Estimated by a model fitted to DFT

monoclinic HfO2, complex of the Ti-on-Hf substitution and the K_Hf substitutional defect at nearest-neighbour separation by ML-predicted HSE06 → binding energy with the Fermi level at the conduction band's bottom -0.63 eV